Surrogate-model predictions

Pd (111) [Fm-3m]/MgTe (10-10) [P63mc] interface by estimated r²SCAN+rVV10 (remark: this method failed a lab check: work of separation) → work of interfacial separation 1.54 J m⁻²
ScGe (010) [Cmcm]/FeCo (110) [Pm-3m] interface by estimated r²SCAN+rVV10 → work of interfacial separation 2.84 J m⁻²
MoS2 (0001) [R3m]/ZrS2 (0001) [P-3m1] interface by estimated r²SCAN+rVV10 → work of interfacial separation 0.28 J m⁻²
TaSb2 (001) [C2/m]/PtF4 (110) [Fdd2] interface by estimated r²SCAN+rVV10 (remark: this method failed a lab check: work of separation) → work of interfacial separation 4.32 J m⁻²
Pnma PdSi(101) on Im-3m W(110) by estimated r²SCAN+rVV10 → work of interfacial separation 4.1 J m⁻²
Ti2AlC (0001) [P63/mmc]/IrGe (011) [Pnma] interface by estimated r²SCAN+rVV10 → work of interfacial separation 4.37 J m⁻²
V2C (111) [Pbcn]/In (110) [I4/mmm] interface by estimated r²SCAN+rVV10 → work of interfacial separation 2.67 J m⁻²
FeNi3 (111) [Pm-3m]/LaB6 (111) [Pm-3m] interface by estimated r²SCAN+rVV10 → work of interfacial separation 2.87 J m⁻²
Zr (0001) [P63/mmc]/CuPN2 (110) [I-42d] interface by estimated r²SCAN+rVV10 (remark: this method failed a lab check: work of separation) → work of interfacial separation 4.33 J m⁻²
TiAl-terminated Ti3AlC (001)/Ta (110) interface by estimated r²SCAN+rVV10 (remark: this method has passed no lab check, and failed one on pairs that react) → work of separation (WoS) 3.58 J m⁻²
ZrPtGe (001) [Pnma]/RbO (011) [Immm] interface by estimated r²SCAN+rVV10 (remark: this method failed a lab check: work of separation) → work of interfacial separation 0.6 J m⁻²
C2/m TaSb2(20-1) on R-3m Bi3Se4(0001) by estimated r²SCAN+rVV10 → work of interfacial separation 0.32 J m⁻²
PtP2 (100) [Pa-3]/PrOI (001) [P4/nmm] interface by estimated r²SCAN+rVV10 → work of interfacial separation 0.4 J m⁻²
YGe (010) [Cmcm]/BaTi2O5 (001) [C2] interface by estimated r²SCAN+rVV10 (remark: this method failed a lab check: work of separation) → work of interfacial separation 0.92 J m⁻²
Zr2Si (001) [I4/mcm]/ZrRu (100) [Pm-3m] interface by estimated r²SCAN+rVV10 → work of interfacial separation 5.53 J m⁻²
LaRh (001) [Cmcm]/SnS (100) [Pnma] interface by estimated r²SCAN+rVV10 (remark: this method failed a lab check: work of separation) → work of interfacial separation 1.52 J m⁻²